Estimates, from a fitted model

# ML-estimated atomic volume Ω [Å³]; ML-estimated formation enthalpy [eV/atom]
Gd-Th-Pd compound Gd0.95Th0.05Pd3 = 17.2 -0.84
uranium chromium germanide UCrGe = 18.2 -0.37
uranium iron carbide U3FeC = 17.6 -0.18
sodium strontium uranium oxide Na4SrU3O12 = 14.4 -3.01
U7Na3Sb5O35 (P-42_1m, tetragonal) = 14.5 -2.62
Ce0.3Pu0.7 = 25 -0.21
U2SbO2 = 19.3 -2.49
ThV2P2 = 17.0 -1.06
Hg0.97Ca0.03Po = 35 -0.12
uranium silver molybdenum oxide UAg2Mo2O10 (P-1, triclinic) = 14.3 -1.96
CsUMnO6 = 17.5 -2.61
CdH2U4N2O2 = 14.2 -1.64